Surrogate-model predictions

{"formula": "Ga2O3", "sg": "C2/m", "case": "migration of interstitial Ag, β-phase, charge +2", "xc": "estimated HSE06", "migration barrier [eV]": 0.37}
{"formula": "ZnO", "sg": "P63mc", "case": "+1 state of Co(i), wurtzite", "xc": "ML-estimated r2SCAN", "diffusion barrier [eV]": 0.8}
{"formula": "ZnTe", "case": "As_i with charge +1, zinc-blende", "xc": "ML-predicted r2SCAN", "long-range migration barrier [eV]": 0.41}
{"formula": "ZnSe", "sg": "F-43m", "case": "interstitial La diffusion, zinc-blende, charge +3", "xc": "surrogate r2SCAN", "migration energy [eV]": 1.25}
{"formula": "quartz-type GeO2", "case": "B atom at an interstitial site in charge state -1", "xc": "estimated r2SCAN", "migration barrier [eV]": 2.08}
{"formula": "SiC", "sg": "F-43m", "case": "+3 state of mobile interstitial In, 3C", "xc": "ML-predicted r2SCAN", "long-range migration barrier [eV]": 3.01}
{"formula": "HfO2", "sg": "Pca21", "case": "Hf-site Cd with an adjacent Hf vacancy in the -6 charge state, polar orthorhombic", "xc": "estimated r2SCAN", "rate-limiting migration barrier [eV]": 2.38}
{"formula": "θ-Al2O3", "case": "W_Al + V_Al complex with charge -2", "xc": "surrogate r2SCAN", "energy barrier for diffusion (excluding formation) [eV]": 3.04}
{"formula": "zinc-blende GaP", "case": "diffusing C interstitials, q = -2", "xc": "ML-estimated r2SCAN", "diffusion barrier [eV]": 1.11}
{"formula": "Si2N2O", "sg": "Cmc21", "case": "Hf interstitial in charge state +4, orthorhombic", "xc": "ML-predicted r2SCAN", "migration energy [eV]": 1.55}
{"formula": "InP", "sg": "F-43m", "case": "Mn in interstitial configuration, q = +1, zinc-blende", "xc": "ML-r2SCAN", "migration enthalpy [eV]": 0.66}
{"formula": "YF3", "case": "Br_i in the -1 charge state, orthorhombic", "xc": "surrogate HSE06", "migration barrier [eV]": 0.82}